Estimates for ideal, clean interfaces

ML-estimated r2SCAN+rVV10 run on Er(0001) [P63/mmc] deposited on AlPO4(0001) [P3121] (remark: this method failed a lab check: work of separation) finished: separation work = 2.56 J/m2
ML-estimated r2SCAN+rVV10 run on AgInS2(101) [I-42d] deposited on BaZrO3(110) [Pm-3m] finished: separation work = 0.97 J/m2